These calculated values have been blurred a little, so none is exact

According to approximate HSE06 hybrid DFT, C on O's site next to N on O's site in monoclinic ZrO2 (P21/c) (remark: C_O(+6) may not be converged; a level of C_O–N_O may be missing) has a binding energy Eb (energy released on pairing) for (C_O–N_O)^••••• from C_O^•••••• + N_O′ of 3.06 eV.